YBiSe$_{3}$ (P2$_{1}$/m, monoclinic), substitutional Pd impurity at the Y site | ML-r2SCAN+rVV10 with HSE06 band edges (remark: further charges may be stable) | trap level E$_{t}$ − E$_{v}$ (0/-) 0.51 eV
FrK$_{2}$Ho(PO$_{4}$)$_{2}$ (P-3m1, trigonal), substitutional N impurity at the O site | ML-r2SCAN with HSE06 band edges (remark: further charges may be stable; 4f levels left out) | trap level E$_{t}$ − E$_{v}$ (0/-) 2.75 eV
germanium dioxide (GeO$_{2}$) (P4$_{2}$/mnm, tetragonal), substitutional Al impurity at the Ge site | ML-DD-RSH-CAM (remark: further charges may be stable) | trap level E$_{t}$ − E$_{v}$ (0/-) 1.36 eV
AgHgSbS$_{3}$ (P2$_{1}$2$_{1}$2$_{1}$, orthorhombic), vacancy on the Ag sublattice | ML-r2SCAN with HSE06 band edges (remark: further charges may be stable) | trap level E$_{t}$ − E$_{v}$ (0/-) 0.13 eV
ordered SiSe$_{0.5}$S$_{1.5}$ (Cm, monoclinic), vacancy on the Se sublattice | ML-DD-RSH-CAM (remark: further charges may be stable) | trap level E$_{t}$ − E$_{v}$ (0/-) 3.98 eV
ordered Mg$_{0.75}$Zn$_{0.25}$Te$_{0.5}$Se$_{0.5}$ (R-3m, rhombohedral), substitutional As impurity at the Se site | ML-r2SCAN+rVV10 with HSE06 band edges (remark: further charges may be stable) | trap level E$_{t}$ − E$_{v}$ (0/-) 0.06 eV
MgCN2 (I-42d), Al on Mg's site | ML-r2SCAN with HSE06 band edges (remark: further charges may be stable) | trap level E$_{t}$ − E$_{v}$ (0/-) 4.34 eV
Sr$_{7}$Zr(BO$_{3}$)$_{6}$ (R-3, rhombohedral), substitutional N impurity at the O site | ML-HSE06 (remark: further charges may be stable) | trap level E$_{t}$ − E$_{v}$ (0/-) 2.20 eV
loellingite iron diarsenide, substitutional N impurity at the As site | ML-r2SCAN with HSE06 band edges (remark: further charges may be stable) | trap level E$_{t}$ − E$_{v}$ (0/-) 1.05 eV
Ca5Ga2Sb6 (Pbam), interstitial H | ML-r2SCAN+rVV10 with HSE06 band edges (remark: further charges may be stable) | trap level E$_{t}$ − E$_{v}$ (0/-) 0.15 eV
AgZn$_{2}$ScO$_{4}$ (I-42m, tetragonal), vacancy on the Ag sublattice | ML-DD-RSH-CAM (remark: further charges may be stable) | trap level E$_{t}$ − E$_{v}$ (0/-) 1.38 eV
yttrium(III) telluride (Y$_{2}$Te$_{3}$) (Fddd, orthorhombic), substitutional Zr impurity at the Y site | ML-HSE06 (remark: further charges may be stable) | trap level E$_{t}$ − E$_{v}$ (0/-) 1.39 eV
indium phosphide (InP) (P6$_{3}$mc, hexagonal), vacancy on the In sublattice | ML-HSE06 (remark: further charges may be stable) | trap level E$_{t}$ − E$_{v}$ (0/-) 0.98 eV
dysprosium iodate (Dy(IO$_{3}$)$_{3}$) (P2$_{1}$/c, monoclinic), substitutional N impurity at the O site | ML-DD-RSH-CAM (remark: further charges may be stable; 4f levels left out) | trap level E$_{t}$ − E$_{v}$ (0/-) 3.14 eV
Mg4RhSbO8 (Cmmm), N on O's site | ML-DD-RSH-CAM (remark: further charges may be stable) | trap level E$_{t}$ − E$_{v}$ (0/-) 2.86 eV
SrLaMgTaO6 (Pc), Li on Sr's site | ML-DD-RSH-CAM (remark: further charges may be stable) | trap level E$_{t}$ − E$_{v}$ (0/-) 1.93 eV
Ca2V2O7 (C2/m), Mo on V's site | ML-r2SCAN with HSE06 band edges (remark: further charges may be stable) | trap level E$_{t}$ − E$_{v}$ (0/-) 4.34 eV
barium aluminate (BaAl$_{2}$O$_{4}$) (P6$_{3}$, hexagonal), substitutional Ti impurity at the Al site | ML-r2SCAN with HSE06 band edges (remark: further charges may be stable) | trap level E$_{t}$ − E$_{v}$ (0/-) 5.62 eV
CsK$_{2}$La(PO$_{4}$)$_{2}$ (P-3m1, trigonal), vacancy on the Cs sublattice | ML-r2SCAN with HSE06 band edges (remark: further charges may be stable) | trap level E$_{t}$ − E$_{v}$ (0/-) 1.46 eV
Rb$_{2}$Ni$_{3}$Te$_{4}$ (Fddd, orthorhombic), Ni-on-Rb antisite defect | ML-DD-RSH-CAM (remark: further charges may be stable) | trap level E$_{t}$ − E$_{v}$ (0/-) 1.39 eV
YF3 (P63/m), Pt on Y's site | ML-HSE06 (remark: further charges may be stable) | trap level E$_{t}$ − E$_{v}$ (0/-) 4.77 eV
Ag10Ti4O13 (P-1), Al on Ti's site | ML-r2SCAN with HSE06 band edges (remark: further charges may be stable) | trap level E$_{t}$ − E$_{v}$ (0/-) 0.53 eV
cubic KY$_{3}$F$_{10}$, substitutional Zr impurity at the Y site | ML-HSE06 (remark: further charges may be stable) | trap level E$_{t}$ − E$_{v}$ (0/-) 8.42 eV
AgGaTe$_{2}$Se$_{6}$ (P-31c, trigonal), vacancy on the Ga sublattice | ML-r2SCAN+rVV10 with HSE06 band edges (remark: further charges may be stable) | trap level E$_{t}$ − E$_{v}$ (0/-) 0.06 eV
Ba2YSbO6 (Fm-3m), W on Sb's site | ML-HSE06 (remark: further charges may be stable) | trap level E$_{t}$ − E$_{v}$ (0/-) 4.43 eV
beryllium silicon nitride (BeSiN$_{2}$) (Pna2$_{1}$, orthorhombic), substitutional Ge impurity at the Be site | ML-HSE06 (remark: further charges may be stable) | trap level E$_{t}$ − E$_{v}$ (0/-) 5.75 eV
SiSeS (C2/m), Al on Si's site | ML-HSE06 (remark: further charges may be stable) | trap level E$_{t}$ − E$_{v}$ (0/-) 0.68 eV
ZrCdCu$_{2}$SiSe$_{6}$ (Pmn2$_{1}$, orthorhombic), substitutional Al impurity at the Si site | ML-r2SCAN with HSE06 band edges (remark: further charges may be stable) | trap level E$_{t}$ − E$_{v}$ (0/-) 0.09 eV
C$_{12}$H$_{11}$ClN$_{2}$O$_{3}$ (P2$_{1}$, monoclinic), substitutional Se impurity at the N site | ML-r2SCAN with HSE06 band edges (remark: further charges may be stable) | trap level E$_{t}$ − E$_{v}$ (0/-) 3.01 eV
Cu$_{6}$GeWS$_{8}$ (F-43m, cubic), interstitial S | ML-HSE06 (remark: further charges may be stable) | trap level E$_{t}$ − E$_{v}$ (0/-) 1.58 eV
GdInSe2 (R-3m), C on Se's site | ML-HSE06 (remark: further charges may be stable) | trap level E$_{t}$ − E$_{v}$ (0/-) 0.03 eV
HfSnS$_{3}$ (Pnma, orthorhombic), substitutional Sc impurity at the Hf site | ML-DD-RSH-CAM (remark: further charges may be stable) | trap level E$_{t}$ − E$_{v}$ (0/-) 0.03 eV